Approximate values from a learned model for materials that may not exist

the rhombohedral KLaS2(10-14)/cubic BaSnO3(100) interface was studied in ML-r2SCAN+rVV10 (remark: this method failed a lab check), where its work of separation (WoS) equals 1.62 J/m2.